Estimates, from a fitted model

# ML-estimated volume per atom V₀ [Å³]
F4RbSc is 16.25
Ag2BaN2 is 17.55
Ba3Ga2O14Si4 is 14.14
CaF6H12O6Sn2 is 10.56
SrC6O5N2H4 (P-1, No. 2) is 10.87
NiH4C6Br2P2 is 15.67
C4N4Na2Pb is 17.91
Mg2MnSi2 is 16.26
NaVO is 12.74
AgCLa2N3 (Cmmm, No. 65) is 16.92
Br2H16O9P2Pd5Zn is 11.23
CuLu2Mo2O14Te2 is 13.92
SrBi2CuO5 is 15.12
SmSiIr is 19.25
BCsHO4Tc is 14.93
MgB1.88C0.12 is 9.65
LaB0.9Bi0.1O3 is 12.87
BiCaO14P4Rb3 is 15.81
Fe3W (P63/mmc) is 12.14
CuF2H6N2 is 8.45
CsO8P2Ta is 16.32
Ir2Mo2Nd2O13 is 13.47
KAsOCl4 is 26.0
AuErMg is 21.9
CaHo2O5Pd is 12.78
Bi4MgSe9Sr2 is 27.8
K2Cu3S4 is 20.7
GaNO4Sr (Pnma, No. 62) is 13.79
CuH6Br2N2O8 is 11.74
Ti0.8Zr0.2B1.97 (P6/mmm, No. 191) is 8.91
In2H14C6S2N4O7 is 10.80
Si2Te is 24.7